Machine-learning estimates, not calculations

compound	method	remark	result
FePt(101) on top of SrMg₂N₂(0001)	estimated r2SCAN+rVV10	this method failed a lab check: work of separation	interface separation energy 1.53 J/m²
Mo₃Te₄(112̄0) on top of Pt₂Si(100)	estimated r2SCAN+rVV10	-	interface separation energy 1.11 J/m²
Ge(110) on top of LaLuO₃(100)	estimated r2SCAN+rVV10	-	interface separation energy 1.43 J/m²
Fm-3m Ar(100) on P42/ncm AuBr(001)	estimated r2SCAN+rVV10	-	interface separation energy 0.11 J/m²
hexagonal Si₃N₄(101̄0) on top of SiGe(110)	estimated r2SCAN+rVV10	-	interface separation energy 2.2 J/m²
I4/mmm Bi2O2Te(112) on P4/nmm PbClF(001)	estimated r2SCAN+rVV10	-	interface separation energy 0.28 J/m²
PtAl(110) on top of NbGe₂(101̄0)	estimated r2SCAN+rVV10	-	interface separation energy 3.39 J/m²
TiAl(101) bonded to graphite-type C(0001)	estimated r2SCAN+rVV10	this method failed its lab check	work of interfacial separation per unit area 0.51 J/m²
Cmcm ZrGe2(010) on Fm-3m SrTe(100)	estimated r2SCAN+rVV10	this method failed a lab check: work of separation	interface separation energy 0.69 J/m²
MnPt(110) on top of ZrN(100)	estimated r2SCAN+rVV10	-	interface separation energy 2.34 J/m²
SrPd₂(100) on top of ZnSiAs₂(100)	estimated r2SCAN+rVV10	this method failed a lab check: work of separation	interface separation energy 1.81 J/m²
Ir(001) bonded to VB(111)	estimated r2SCAN+rVV10	this method has passed no lab check, and failed one on pairs that react	work of interfacial separation per unit area 6.19 J/m²
hexagonal Co(101̄0) on top of SiSe₂(110)	estimated r2SCAN+rVV10	this method failed a lab check: work of separation	interface separation energy 0.8 J/m²
Mo₃B₂(110) on top of Ti₅Si₃(101̄0)	estimated r2SCAN+rVV10	-	interface separation energy 5.6 J/m²
Pt₂Si(100) on top of Nb₃Al₂C(110)	estimated r2SCAN+rVV10	-	interface separation energy 3.71 J/m²
Li₂Se(110) on top of In₄Se₃(010)	estimated r2SCAN+rVV10	-	interface separation energy 0.38 J/m²
Pnma Cr3C(001) on Fm-3m Th(100)	estimated r2SCAN+rVV10	-	interface separation energy 3.45 J/m²
Pnma PdGe(011) on P6/mmm SrPd5(10-10)	estimated r2SCAN+rVV10	-	interface separation energy 3.38 J/m²
P-4m2 AlInAs2(100) [zincblende (110)] on Fd-3m ZnRh2O4(110)	estimated r2SCAN+rVV10	-	interface separation energy 3.29 J/m²
Cc Cu2SiSe3(010) on Pnma PrScO3(100)	estimated r2SCAN+rVV10	-	interface separation energy 1.33 J/m²
Ho(0001) on top of TcP₃(100)	estimated r2SCAN+rVV10	this method failed a lab check: work of separation	interface separation energy 3.65 J/m²
MgB₂(0001) on top of cubic CuI(111)B	estimated r2SCAN+rVV10	this method failed a lab check: work of separation	interface separation energy 0.84 J/m²
P6/mmm CoSn(10-10) on P-3m1 TiSe2(0001)	estimated r2SCAN+rVV10	-	interface separation energy 1.05 J/m²
BaS(100) on top of CaMnO₃(010)	estimated r2SCAN+rVV10	-	interface separation energy 1.27 J/m²